A fitted model's guesses (not simulated directly)

[ML-r2SCAN] Fr3Eu2O7 in I4/mmm: estimated E_g = 0.00 eV
[ML-r2SCAN] Sc6Al18MoW3N8 in R3m, neutral N vacancy, N-rich: energy of formation = 3.16 eV
[ML-r2SCAN+rVV10] PH2F3 in Cmc2_1: electron effective mass m* = 1.47 m₀
[ML-r2SCAN] HfFeCu2 in P-1: estimated E_g = 0.00 eV
[ML-r2SCAN] Mg4Sc5Ta2Ag3Au4 in Pm: shear modulus μ = 36.4 GPa
[an ML model of a dielectric-dependent hybrid + SOC] β-AlGaO3/β-Ga2O3 heterojunction grown on β-AlIn0.5Ga0.5O3(001) (remark: this method failed a lab check): valence band discontinuity ΔE_v (positive if higher in β-AlGaO3) = -0.09 eV
[ML-r2SCAN] Be4Al7BO16(1-10) in P1, from the bulk band edges: ionisation energy = 7.55 eV
[ML-r2SCAN with hybrid band edges] film of amorphous Bi0.7Al0.3O0.91N0.39 on germanium (remark: a learned potential made the glass; this method failed a lab check): CBO (Bi0.7Al0.3O0.91N0.39 relative to Ge) = 0.74 eV
[ML-r2SCAN+rVV10] Co(0001) on WSi-ended W5Si3(110) (W5Si3 structure) (remark: this method failed a lab check): interface separation energy = 4.61 J/m^2
[ML-r2SCAN+rVV10 with HSE06 band edges] P63/mmc CrSb(10-10) on Pmna PdP2O6(010) (remark: this method failed a lab check): E_c − E_F at the interface = 2.00 eV
[an ML model of the study of adsorption in HSE06+D4 (starting from r2SCAN's structures)] Te7PtB8Br(001) in Pmmn: S adsorption energy (HSE06+D4) = 0.48 eV
[ML-r2SCAN+rVV10 with HSE06 band edges] Ba2OTe(001) on CZTS(001): valence band discontinuity ΔE_v (positive if higher in Ba2OTe) = -0.25 eV
[an ML model of a dielectric-dependent hybrid + SOC] K0.5Na0.5NbO3/silver tantalate heterojunction grown on KTaO3(001) (remark: this method failed a lab check): valence band discontinuity ΔE_v (positive if higher in K0.5Na0.5NbO3) = -0.41 eV
[ML-r2SCAN] MgB2S4 in P2_1/c: static dielectric constant κ = 9.0
[ML-r2SCAN+rVV10] Pm-3m MgPd(110) on P3121 BeF2(10-11) (remark: this method failed a lab check): work of separation per unit area = 0.77 J/m^2
[ML-r2SCAN] SrLaMgSbO6 in Pc: m_h* = 4.1 m₀